Estimates for ideal, clean interfaces

formula, functional, remark, work per unit area to separate the interface into two free surfaces [J m⁻²]
monoclinic CuAl(001)/B2 VTc(111), ML-r2SCAN+rVV10, -, 4.46
cubic MgAl₂O₄(111)/monoclinic AlGa₃N₄(010) [wurtzite (11-20)], ML-r2SCAN+rVV10, -, 2.28
P63/mmc Ti2GaN(0001) on Pnma YAlO3(110), ML-r2SCAN+rVV10, this method failed a lab check: work of separation, 2.32
Im-3m K(100) on Fm-3m CoSi2(111), ML-r2SCAN+rVV10, -, 1.36
B2 TiRe(100)/orthorhombic W₂C(111), ML-r2SCAN+rVV10, -, 6.19
R-3m Pt3Te4(0001) on Pm-3n Nb3Au(100), ML-r2SCAN+rVV10, -, 2.23
tetragonal MnIr(112)/cubic GaAs(100), ML-r2SCAN+rVV10, this method failed a lab check: work of separation, 2.62
NaTl-type LiGa(111)/orthorhombic Y₃Ge₄(001), ML-r2SCAN+rVV10, -, 1.54
hexagonal NiSb(0001)/orthorhombic Nb₃B₄(001), ML-r2SCAN+rVV10, -, 4.93
hexagonal CuScO₂(112̄0)/cubic Si(100), ML-r2SCAN+rVV10, -, 1.89
pyrite-type PtAs₂(110)/zinc-blende AlSb(110), ML-r2SCAN+rVV10, -, 1.44
fcc Rh(110)/double perovskite Ca₃WO₆(010), ML-r2SCAN+rVV10, this method failed a lab check: work of separation, 1.59
Im-3m W(100) on Fm-3m Ac(100), ML-r2SCAN+rVV10, -, 2.7
Cmcm CrB(010) on Fd-3m Ge(100), ML-r2SCAN+rVV10, this method failed a lab check: work of separation, 3.91
hcp Lu(101̄0)/trigonal Sc₂C(0001), ML-r2SCAN+rVV10, -, 2.32
orthorhombic Cr₃C₂(001)/cubic LiBr(100), ML-r2SCAN+rVV10, this method failed a lab check: work of separation, 0.61